Machine-learning estimates, not calculations

HfO2 [Pca21], first-neighbour pair formed by the Al-on-Hf substitution and a single O interstitial | ML-estimated HSE06 | binding energy of the complex formed via Al_Hf(0) + O_i(0) → Al_Hf–O_i(0) 1.07 eV
4H-SiC [P63mc], S on C's site next to Sb on C's site | ML-estimated HSE06 | stabilization energy of the pair in S_C(+2) + Sb_C(+1) → S_C–Sb_C(+3) -0.88 eV